Calculated results with some random noise added

formula & symmetry & case & functional & remark & result \\
\hline
sinoite (disilicon dinitride oxide) & - & F_O-V_N associate & approximate HSE06 hybrid DFT & F_O–v_N(+4) may not be converged; F_O–v_N can rearrange into a lower defect; at or just beyond a band edge in HSE06 & E_CBM - E(4+/2+) 6.75 eV \\
diamond cubic Si & Fd-3m & Au on Si's site next to interstitial Cr & approximate HSE06 hybrid DFT & - & donor ionization energy (+/0) 1.32 eV \\
monoclinic HfO2 & P21/c & W on Hf's site next to a vacancy of O & approximate HSE06 hybrid DFT & some electrons of W_Hf–v_O(-3) may be the host's own & E_CBM - E(2-/3-) 1.24 eV \\
zinc-blende indium(III) phosphide & F-43m, #216 & Cd_In-Cd_In associate & approximate HSE06 hybrid DFT & the host may rearrange around Cd_In–Cd_In(+1) & E_CBM - E(+/-) 1.29 eV \\
ordered Hf0.5Zr0.5O2 & Pc, #7 & Al_Zr-Sr_Hf associate, chemically ordered alloy & approximate HSE06 hybrid DFT & the host may rearrange around Al_Zr–Sr_Hf(-1) & E_CBM - E(-/3-) 3.07 eV \\
cubic yttrium(III) oxide & - & V_O defect & approximate HSE06 hybrid DFT & - & E_CBM - E(0/-) 0.62 eV \\
gallium antimonide-I & - & Ga_Sb-Si_Sb associate & approximate HSE06 hybrid DFT & - & E_CBM - E(2-/3-) -0.23 eV \\
monoclinic ZrO2 & P21/c & Ca on Zr's site next to Ti on Zr's site & approximate HSE06 hybrid DFT & the host may rearrange around Ca_Zr–Ti_Zr(+1); a lower state of Ca_Zr–Ti_Zr(+1) may be missing; the host may rearrange around Ca_Zr–Ti_Zr(0) & donor ionization energy (+/0) 4.14 eV \\
zinc-blende ZnTe & - & Cl_Te-V_Te associate & approximate HSE06 hybrid DFT & the host may rearrange around Cl_Te–v_Te(+1); the host may rearrange around Cl_Te–v_Te(-1) & E_CBM - E(+/-) 0.42 eV \\
bixbyite indium sesquioxide & Ia-3, #206 & N_O-V_In associate & approximate HSE06 hybrid DFT & - & E_CBM - E(2+/0) -0.21 eV \\
4H-SiC & P63mc & Si on C's site next to interstitial F & approximate HSE06 hybrid DFT & - & E_CBM - E(3+/+) 2.46 eV \\
rhombohedral lanthanum aluminum oxide & R-3c, #167 & Hf_Al-V_O associate & approximate HSE06 hybrid DFT & - & E_CBM - E(2+/+) 1.44 eV \\
2H-WSe2 & P63/mmc & P on Se's site next to a vacancy of Se & approximate HSE06 hybrid DFT & - & E_CBM - E(0/-) 1.56 eV \\
wurtzite aluminum nitride & P63mc, #186 & Zn_Al-V_Al associate & approximate HSE06 hybrid DFT & Zn_Al–v_Al(+1) can rearrange into a lower defect; Zn_Al–v_Al can rearrange into a lower defect & donor ionization energy (+/0) 5.02 eV \\